Machine-learning estimates for real and hypothetical materials.

compound; symmetry; system; theory; remark; result
Zn2GeB2O7(201) surface; P-421m; from the bulk band edges; ML-DFT-HSE06; -; valence band maximum below the vacuum level 8.44 eV
amorphous Zr47Ta29Ti24 oxide; -; -; ML-r²SCAN+rVV10; a learned potential made the glass; modulus of elasticity in tension 119 GPa
Rb3GePSe7; P-1; interstitial H, in the growth that favours it most; ML-r²SCAN+rVV10 with HSE06 band edges; further charges may be stable; defect formation energy E^f for a mid-gap Fermi level 1.38 eV
La2NiOs3(11-26) surface; R-3m; -; ML-DFT-r2SCAN; -; surface energy per unit area 1.55 J/m2
amorphous Si-Zr-O (cation ratio Si:Zr = 80:20); -; -; ML-DFT-r2SCAN; a learned potential made the glass; static relative permittivity 5.47
Be2Si2AsP3; C2; Zn atom occupying a Be lattice site (ZnBe), in the growth that favours it most; ML-r²SCAN with HSE06 band edges; further charges may be stable; defect formation energy E^f for a mid-gap Fermi level 0.16 eV
Cs4GaCuSb2Se7; I222; -; ML-r²SCAN+rVV10; without LO-TO splitting; maximum zone-center phonon frequency (no LO-TO splitting) 273 cm^-1
Zr10Ti12Sn6O33(001) surface; P4/mmm; -; ML-DFT-r2SCAN; -; surface energy per unit area 0.53 J/m2
LiBa2ScO4; P4/mmm; -; ML-r²SCANh; -; static dielectric constant ε0 21.8
Ag2CdGeTeSe3; Cm; La atom occupying an Ag lattice site (LaAg), in the growth that favours it most; ML-r²SCAN+rVV10 with HSE06 band edges; further charges may be stable; defect formation energy E^f for a mid-gap Fermi level 2.23 eV
amorphous HfScAlON (21.4 at.% Hf, 11.8 at.% Sc, 3.7 at.% Al, 56.7 at.% O and 6.3 at.% N); -; -; ML-DFT-r2SCAN; a learned potential made the glass; static relative permittivity 19.7
C4H8Cl2FeO2; P21/m; at 300 K; ML-r²SCAN+rVV10; -; isotopically pure lattice thermal conductivity 1.41 W/mK
CsK2SiTe3; P21/c; -; ML-r²SCAN+rVV10; -; r2SCAN-BTE orientationally averaged lattice thermal conductivity at 300 K in the isotopically pure limit 0.319 W/mK
Y3Ag3TeSe8; R-3m; -; ML-DFT-r2SCAN; without LO-TO splitting; maximum zone-center phonon frequency (no LO-TO splitting) 195 cm^-1
KRhZnN6; P31m; -; ML-DFT-r2SCAN; -; electron effective mass 2.29 m0
SnGe7(110) surface; P-43m; -; ML-DFT-r2SCAN; -; surface energy per unit area 1.03 J/m2
MgZnO2; P4/mmm; -; ML-DFT-r2SCAN; -; static dielectric constant ε0 15.1
MgZnSe2; Pmn21; Co atom occupying a Mg lattice site (CoMg), in the growth that favours it most; ML-r²SCAN+rVV10 with HSE06 band edges; further charges may be stable; defect formation energy E^f for a mid-gap Fermi level 0.14 eV
Ra2Lu10H(010) surface; Cmm2; -; ML-RPBE; -; RPBE ΔE_ads(*H) -0.65 eV
BaSr3Ca13Ge2As2; Cm; -; ML-r²SCAN+rVV10; -; bulk modulus B 20.8 GPa
amorphous hafnium aluminum calcium oxide (Hf0.77Al0.14Ca0.09O1.84); -; -; ML-DFT-r2SCAN; a learned potential made the glass; static relative permittivity 17.2
Sc6H3W3I3N14; P31; -; ML-r²SCAN+rVV10; -; estimated band gap 1.09 eV
Hf2InGa; P4/mmm; -; ML-DFT-r2SCAN; -; bulk modulus B 115 GPa
PtRhS4; C2/m; -; ML-r²SCAN+rVV10; -; plasma energy 3.32 eV
Nb5O6; P4/mmm; -; ML-r²SCAN+U; -; modulus of rigidity 134 GPa
Cu2ZnGeSe4; I-4; Cu migration by the interstitial mechanism, path: the easiest; ML-r²SCAN+rVV10 on a learned potential's paths; -; migration energy 0.16 eV
ScZn9Cu14Ni6; P63mc; -; ML-DFT-r2SCAN; -; estimated band gap 0.00 eV
ZnSiAs2(100) (I-42d)/Pr2O2Te(103) (I4/mmm) junction, fit 2; -; -; ML-r²SCAN+rVV10; this method failed a lab check; work of separation per unit area 0.67 J/m2
AlAsSb (Sb fraction 0.25)/Al0.3125Ga0.6875As0.6875Sb0.3125 interface on a (110) InP substrate; -; -; ML-HSE06 + spin-orbit coupling; this method failed a lab check; conduction band lineup (Al0.3125Ga0.6875As0.6875Sb0.3125 measured from AlAs0.75Sb0.25) -0.25 eV
FeTiSnO6; P21/c; -; ML-r²SCAN+U+rVV10; -; formation enthalpy -2.16 eV atom⁻¹
Ti2RuO6(100) surface; P-421m; -; an ML model of the study of adsorption in HSE06+D4 (starting from r²SCAN's structures); -; OH adsorption energy (HSE06+D4) 0.81 eV
β-Al0.75Ga1.25O3/β-Al1.5Ga0.5O3 on β-AlGaO3(−201); -; -; an ML model of a dielectric-dependent hybrid + spin-orbit coupling; this method failed a lab check; valence band lineup (β-Al0.75Ga1.25O3 measured from β-Al1.5Ga0.5O3) 0.27 eV